Neural-network predictions for real and hypothetical materials (not first-principles results).

Calculations on Ta<sub>2</sub>AlOs<sub>3</sub>Rh<sub>2</sub> (space group Pmmm) with ML-r2SCAN yield a predicted bandgap of 0.0 eV.